Estimated by a model fitted to DFT

Crystal	Theory	Remark	Work of separation [J/m²]
La(111) on SnO2(110) (rutile structure)	ML-r2SCAN+rVV10	this method failed a lab check: a work of adhesion's change between two substrates	3.16
NiSb(10$\bar{1}$0)/MnIr(110) interface	ML-r2SCAN+rVV10	-	2.57
Cu(001) bonded to O-ended PtCoO$_{2}$(0001)	ML-r2SCAN+rVV10	this method has passed no lab check, and failed one on pairs that react	3.36
YB$_{2}$(10$\bar{1}$1)/Tm(0001) interface	ML-r2SCAN+rVV10	-	2.73
Pm(0001)/ScPdSb(100) interface	ML-r2SCAN+rVV10	this method failed a lab check: work of separation	2.14
Ta$_{2}$B(101)/KMgF$_{3}$(100) interface	ML-r2SCAN+rVV10	this method failed a lab check: work of separation	1.03
P4/mmm FePt(001) on Pnma SrNbO3(010)	ML-r2SCAN+rVV10	-	3.1
K(110) bonded to TiB(101)	ML-r2SCAN+rVV10	this method has passed no lab check, and failed one on pairs that react	1.15